Throughout this document, values are a machine-learned model's estimates of what the named functional would produce, not calculations or measurements. Some random noise has been added.

With exchange and correlation described by surrogate r2SCAN meta-GGA, the interfacial dopant segregation energy for an extra niobium atom between lattice sites at the plane of contact between a-B₀.₉Hf₀.₁O₁.₅₅ and Si(100) (remark: an idealized interface; a learned potential made the glass) is 0.1 eV.
The value we adopt for the surrogate r2SCAN meta-GGA energy of segregation (dopant at the optimal interface site minus dopant in the semiconductor) of the a-Dy₀.₆Hf₀.₄O₁.₇/SiGe₃(001) heterointerface hosting hydrogen at an interstitial site (remark: an idealized interface; a learned potential made the glass) is about -2.4 eV.
For the scandium interstitial at the a-La₀.₆Sc₀.₄O₁.₅/SiGe(100) interface (remark: an idealized interface; a learned potential made the glass), the best-site segregation energy (interface minus semiconductor interior) expected from surrogate r2SCAN meta-GGA is -3.0 eV.
For the bulk-to-interface transfer energy (dopant energy at the best interface site minus that in the semiconductor) of beryllium substituting for Ge at the interface that Ge(110) forms with TiN (rock salt) (remark: an idealized interface), surrogate r2SCAN meta-GGA yields -0.28 eV.
With surrogate r2SCAN meta-GGA, the dopant segregation energy (best interface site relative to the semiconductor interior, negative if the interface is preferred) for the Fe_i defect at the buried interface of Tl-covered Ge(110) (remark: an idealized interface) is -1.1 eV.
With surrogate r2SCAN meta-GGA, the energy of segregation (dopant at the optimal interface site minus dopant in the semiconductor) for tin on the Si sublattice at the Ca₂N (relaxed from COD 2200084)/Si(111) interface (remark: an idealized interface) is -0.6 eV.
Method: surrogate r2SCAN meta-GGA; property: segregation energy per atom (most stable interface position minus a position inside the semiconductor); structure: the Au_i defect located at the Si(100)/Sn boundary (remark: an idealized interface); value: -2.90 eV.
Note on Ru (hcp) on Si(110) with the aluminum interstitial at the interface (remark: an idealized interface): segregation energy (negative when the best interface site is more stable than a site inside the semiconductor) with surrogate r2SCAN meta-GGA is -2.51 eV.
Method: surrogate r2SCAN meta-GGA; property: best-site segregation energy (interface minus semiconductor interior); structure: one fluorine atom in an interstitial position at an interface site in the Hf₂Au/Si(110) stack (remark: an idealized interface); value: about -1.5 eV.
The surrogate r2SCAN meta-GGA number for the best-site segregation energy of the As_Si substitutional defect at the interface of Cu on Si(110) (remark: an idealized interface) is about -0.9 eV.
The value we adopt for the surrogate r2SCAN meta-GGA interfacial segregation energy of a substitutional carbon atom at the interface that Si(100) forms with a-Y₀.₆B₀.₄O₁.₅ (remark: an idealized interface; a learned potential made the glass) is -2.17 eV.
